Output of a DFT surrogate for known or invented materials (not calculations).

When cubic MnCoPtAl [F-43m] is calculated with ML-r²SCAN, the shear modulus is 92 GPa.

When ScAl3(110) on a Lu2O3(110) substrate is calculated with ML-r2SCAN+rVV10 (remark: this method failed a lab check), the work of separation is 1.72 J/m².

When BaCl2·H2O [Pnma] is calculated with ML-r2SCAN+rVV10, the mean electron effective mass is 0.44 electron masses.

When amorphous Ti58Al36Si6 oxide is calculated with ML-r2SCAN+rVV10 (remark: a learned potential made the glass), the formation energy is -3.24 eV/atom.

We ran ML-vdW-DF3-opt2 on trigonal ZnTe2 [P-3m1] and found that its predicted band gap is 0.00 eV.

When glassy SbPS (atomic ratio Sb:P:S = 41:34:25) is calculated with ML-r2SCAN+rVV10 (remark: a learned potential made the glass), the formation energy is 0.02 eV/atom.

We ran ML-r2SCAN+rVV10 and PBEsol+U on NaCd3GaAg6Br16 [P1] and found that its electronic permittivity is 4.21.

We ran ML-LDA on cubic ZrNb3C4 [Pm-3m] and found that its bulk modulus is 315 GPa.